Estimated by a model fitted to DFT

{"compound": "monoclinic HfO2", "space_group": "P21/c", "system": "C on O's site next to P on Hf's site", "method": "ML-predicted HSE06", "remark": "shallow levels aren't counted", "E(−3/−5) - E_VBM [eV]": 5.65}